At the ML-r²SCAN with hybrid band edges level, a-TiZnO₃ on top of GaN (remark: a learned potential made the glass; this method failed a lab check) shows a conduction band offset (barrier for electrons) of 0.96 eV.
According to ML-r²SCAN with hybrid band edges, a-Al₀.₅Sr₀.₅O₀.₉₁N₀.₂₃ on top of monolayer MoSe₂ (remark: a learned potential made the glass; this method failed a lab check) has a conduction band offset (barrier for electrons) of 2.47 eV.
At the ML-r²SCAN with hybrid band edges level, a-In₀.₉Zr₀.₁O₁.₅₅ on top of Ge (remark: a learned potential made the glass; this method failed a lab check) shows a conduction band offset (barrier for electrons) of -0.53 eV.
According to ML-r²SCAN with hybrid band edges, amorphous B0.8Mg0.2O1.4 on InP (remark: a learned potential made the glass; this method failed a lab check) has a conduction band offset (barrier for electrons) of 4.44 eV.
At the ML-r²SCAN with hybrid band edges level, a-Mg₂Ho₂O₅ on top of GaN (remark: a learned potential made the glass; this method failed a lab check; 4f levels left out) shows a conduction band offset (barrier for electrons) of 1.14 eV.
According to ML-r²SCAN with hybrid band edges, a-Be₂P₂O₅ on top of 4H-SiC (remark: a learned potential made the glass; this method failed a lab check) has a conduction band offset (barrier for electrons) of 3.32 eV.
At the ML-r²SCAN with hybrid band edges level, amorphous Al0.9Ba0.1O1.05N0.26 on GaN (remark: a learned potential made the glass; this method failed a lab check) shows a conduction band offset (barrier for electrons) of 2.15 eV.
At the ML-r²SCAN with hybrid band edges level, a-Ti₀.₈Zr₀.₂O₁.₇₁N₀.₁₉ on top of GaN (remark: a learned potential made the glass; this method failed a lab check) shows a conduction band offset (barrier for electrons) of 0.46 eV.
According to ML-r²SCAN with hybrid band edges, a-Be₀.₈In₀.₂O₁.₁ on top of GaN (remark: a learned potential made the glass; this method failed a lab check) has a conduction band offset (barrier for electrons) of 0.72 eV.
At the ML-r²SCAN with hybrid band edges level, a-Zr₀.₇Si₀.₃O₂ on top of InGaSb₂ (remark: a learned potential made the glass; this method failed a lab check) shows a conduction band offset (barrier for electrons) of 2.87 eV.
At the ML-r²SCAN with hybrid band edges level, amorphous Ba2P2O7 on InGaAs2 (remark: a learned potential made the glass; this method failed a lab check) shows a conduction band offset (barrier for electrons) of 3.64 eV.
At the ML-r²SCAN with hybrid band edges level, a-Sc₀.₆La₀.₄O₁.₅ on top of InP (remark: a learned potential made the glass; this method failed a lab check) shows a conduction band offset (barrier for electrons) of 2.60 eV.